Machine-learning estimates, not calculations

surrogate r2SCAN+rVV10 predicts that P6/mmm YB2(11-20) on P4/mmm FePt(001) has a work of interfacial separation of 3.7 J/m2. surrogate r2SCAN+rVV10 predicts that Re(0001) deposited on OsO₂(101) (remark: this method has passed no lab check, and failed one on pairs that react) has a work of separation (WoS) of 3.6 J/m2. surrogate r2SCAN+rVV10 predicts that cubic Laves phase YNi₂(100) on monoclinic Nb₂Se₃(101̄) has a work of interfacial separation of 1.8 J/m2. surrogate r2SCAN+rVV10 gives orthorhombic NiGe(001) on orthorhombic MgB₄(001) (remark: this method failed a lab check: work of separation) a work of interfacial separation of 2.6 J/m2. surrogate r2SCAN+rVV10 predicts that Pnma NiSi(011) on Fm-3m CaO(100) (remark: this method failed a lab check: work of separation) has a work of interfacial separation of 1.5 J/m2. surrogate r2SCAN+rVV10 gives P-6m2 MoP(10-11) on P63/mmc Be(0001) a work of interfacial separation of 3.2 J/m2. surrogate r2SCAN+rVV10 gives cubic NbN(100) on rhombohedral HgIn(101̄4) a work of interfacial separation of 1.3 J/m2. surrogate r2SCAN+rVV10 predicts that orthorhombic Gd₃NbO₇(010) on triclinic HfZrO₄(001) [baddeleyite (001)] has a work of interfacial separation of 1.9 J/m2. surrogate r2SCAN+rVV10 predicts that hexagonal NbN(101̄2) on monoclinic BiSe₂(100) (remark: this method failed a lab check: work of separation) has a work of interfacial separation of 3.3 J/m2. surrogate r2SCAN+rVV10 predicts that Sn(100) on Mo-ended Mo3Si(001) (A15 structure) (remark: this method has passed no lab check, and failed one on pairs that react) has a work of separation (WoS) of 2.6 J/m2. surrogate r2SCAN+rVV10 predicts that hexagonal SrPd₅(0001) on B2 HoRh(111) has a work of interfacial separation of 3.7 J/m2. surrogate r2SCAN+rVV10 predicts that Au(001) deposited on SrMoO₃(110) (remark: this method has passed no lab check, and failed one on pairs that react) has a work of separation (WoS) of 1.4 J/m2. surrogate r2SCAN+rVV10 predicts that rhombohedral Sr₂NBr(101̄4) on tetragonal Th₂N₂Te(103) has a work of interfacial separation of 1.1 J/m2. surrogate r2SCAN+rVV10 gives hexagonal TaB₂(0001) on stannite Cu₂CdGeTe₄(103) (remark: this method failed a lab check: work of separation) a work of interfacial separation of 3 J/m2. surrogate r2SCAN+rVV10 predicts that oP₁₀-CrB₄(100) on orthorhombic IrGe(011) has a work of interfacial separation of 4.1 J/m2. surrogate r2SCAN+rVV10 predicts that Chevrel-phase Mo₃Te₄(101̄1) on cubic Ta₃Al₂C(100) has a work of interfacial separation of 2.3 J/m2. surrogate r2SCAN+rVV10 gives hexagonal Hf(101̄1) on cubic RbAu(110) (remark: this method failed a lab check: work of separation) a work of interfacial separation of 1.9 J/m2. surrogate r2SCAN+rVV10 predicts that hexagonal Ti₂GaC(0001) on orthorhombic Fe₃Al₂Si₄(001) has a work of interfacial separation of 4.3 J/m2. surrogate r2SCAN+rVV10 gives P63/mmc Ti(10-11) on Pm-3m Pd3Sn(111) a work of interfacial separation of 4 J/m2. surrogate r2SCAN+rVV10 gives hexagonal WC(101̄0) on cubic SnF₃(100) (remark: this method failed a lab check: work of separation) a work of interfacial separation of 0.8 J/m2. surrogate r2SCAN+rVV10 gives Zn(0001) deposited on YVO₄(100) (remark: this method failed a lab check: a work of adhesion's change between two substrates) a work of separation (WoS) of 0.5 J/m2. surrogate r2SCAN+rVV10 predicts that cubic Fe₃O₄(100) on D03 Fe₃Al(100) has a work of interfacial separation of 3.5 J/m2. surrogate r2SCAN+rVV10 predicts that AlB2-type YbSi₂(112̄0) on rutile IrO₂(101) has a work of interfacial separation of 3.2 J/m2. surrogate r2SCAN+rVV10 predicts that Pm-3m Ti3InN(100) on P-62m NaO(10-10) (remark: this method failed a lab check: work of separation) has a work of interfacial separation of 4.4 J/m2.